# Neural-network predictions

crystal, symmetry, functional, remark, result
LiFeSe₂, I4̄2d, ML-r²SCAN+rVV10 shifted to the HSE06 gap, -, predicted onset energy in excess of the band gap Eg 0.306 eV
Sc₂Mg, P4/mmm, ML-r2SCAN, -, interband part of Im ε(ω) at a photon energy of 3 eV 8.2
Sc₂Pd₉Zn, P4/mmm, ML-r2SCAN, -, stiffness matrix element C66 79.0 GPa
BaFe₁₃, P3̄, ML-r2SCAN, -, magnetization 2.053 T
Y2Zn3Ga, Pmm2, ML-r2SCAN, -, interband part of Im ε(ω) at a photon energy of 1.25 eV 19.9
Sr₈Ag₂N, C2/m, ML-r²SCAN+rVV10, -, small-sphere absorption in water over the 400–700 nm range 53.2 μm²/μm³
CaMoO₄, Cmcm, ML-r²SCAN + SOC, -, valence-band spin-splitting constant 0.0000 eV Å
La₂MgGa₆, P3̄m1, ML-r2SCAN, -, resistivity–mean free path product (ρλ) 23.6 ×10⁻¹⁶ Ω m²
SrAl₄GeTe₈, C2, ML-PBE0, -, volume per atom 34.5 A^3/atom
Dy2MgIn3Ni18, P4/mbm, ML-r2SCAN, -, stiffness matrix element C44 85.8 GPa
SrPo(BO₃)₂, R3̄, ML-r²SCAN shifted to the HSE06 gap + SOC, -, refractive index along the c axis at 589 nm 1.94
SiPdZn₂, Fm3̄m, ML-r2SCAN, -, mass per unit volume 7.71 g cm⁻³
YGa2Ge2, P-3m1, ML-r2SCAN, -, perceptual lightness L* 78.0
AlInAs₂(001) [zincblende (100)]/SiC(110) (F4̄3m) interface, -, ML-r²SCAN+rVV10, -, dipole potential step across the interface -0.87 eV
ZnO(112̄0) contacted by tetragonal MoO₂(100), -, ML-r²SCAN+rVV10 with HSE06 band edges, this method failed a lab check, hole barrier height 2.15 eV
P₄Se₃S₃, Pmc2₁, ML-HSE06+D3, -, predicted band gap in the presence of spin-orbit coupling 1.54 eV